Estimates, from a fitted model

For each compound: ML-estimated band gap [eV]; ML-estimated ΔH_f [eV per atom]; ML-estimated shear modulus G [GPa]; ML-estimated characteristic Debye temperature [K]
Ge0.6Sn0.4O2 | 4.1 -2.0 110 607
BaGaHoS4 | 3.2 -1.9 25 254
BaCeSn1.96Ge0.04Se6 | 1.2 -1.3 19 192
vanadium(III) oxyfluoride | 1.8 -2.9 61 507
Li1.4Na0.6Sn3NiS8 | 1.4 -0.73 23 274
CeHSe2 | 2.1 -1.5 20 212
Ba5Sc4Te4S7 | 1.9 -2.1 26 236
Ca2Sb1.8As0.2O7 | 4.5 -2.4 80 557